Estimated by a model fitted to DFT

Formula	Space group	Case	Method	Remark	Result
zinc-blende GaP	F-43m	Ti occupying one Ga site next to the Ba_Ga substitutional defect	ML-HSE06	shallow levels aren't counted	0/-1 level below the conduction band minimum 0.79 eV
polar orthorhombic HfO2	-	Ti on the Hf sublattice paired with Ag at a site normally held by Hf at nearest-neighbour distance	surrogate HSE06	shallow levels aren't counted	-3/-4 charge-state transition energy above the VBM 4.36 eV